Estimates, from a fitted model

ML-estimated lattice constant a [Å]
YGe2Pt2 (I4/mmm) | 4.287
Na3Ca3InAs4 (sodium calcium indium arsenide) (P63mc) | 8.92
KRb2SiF7 (P4/mbm) | 8.40
La3YbIn12 (Pm-3m) | 4.806
Zr5Re3N8 (P4/mbm) | 4.420
PrAl4Pd3O12 (praseodymium aluminum palladium oxide) (Im-3) | 7.72
ErCr7Au3 intermetallic (R-3c) | 7.27
Y5Au2.69Ge0.31 (yttrium gold germanide) (P63/mcm) | 9.31
CaFe1.1Rh0.9Si2 (I4/mmm) | 4.141
CaBiPt intermetallic (F-43m) | 7.46
BaTa2Cu2O8 (barium tantalum copper oxide) (I-42d) | 5.017
Zn0.36Co0.64S (zinc cobalt sulfide) (P63mc) | 4.276
NbIn2 (P63/mmc) | 5.461
Cs0.74Li0.26Ru4O8 (cesium lithium ruthenium oxide) (I4/m) | 9.85
Nb2In0.3Sn0.7C (P63/mmc) | 3.282
HgPd2S3 (mercury palladium sulfide) (P-3m1) | 6.53
Sr1.1Mn0.9C2O6 (R-3) | 5.309
Cu0.1Hf0.25Ru0.75Se2 (copper hafnium ruthenium selenide) (P-3m1) | 6.91
NdAu0.612Cu0.108Bi2.14 intermetallic (P4/nmm) | 5.812
HoSnCu2 intermetallic (Fm-3m) | 6.59
DyV2Mg2 intermetallic (I4/mmm) | 4.012
Li2BaCuAs2O8 (P-3m1) | 6.017
PbK2N2Cl2O6 (I41/amd) | 6.56
Gd0.73Yb0.1Er0.008Dy0.012Sc0.15VO4 (I41/amd) | 7.40
K1.026Rb0.114Zn1.83Al4.74Si1.23O12 (P63/m) | 8.63
Hf4Ni2O (Fd-3m) | 12.76
ZrCd (P63/mmc) | 3.202
TaAg3Se4 (P-43m) | 6.43
S2Ni12As7 (P-6) | 8.15
YAsTl (P-62m) | 5.042
Lu4Zr20Au3 (Pm-3n) | 6.45
Nb0.9Ti0.1FeSb (niobium titanium iron antimonide) (F-43m) | 6.155